Bi₁.₈Sb₀.₂Te₂S sample notes — ML-estimated band gap energy should be 0.17 electron volts.
Mn₀.₉Sn₀.₁Ga₂Se₄ sample notes — ML-estimated band gap energy should be 2.71 electron volts.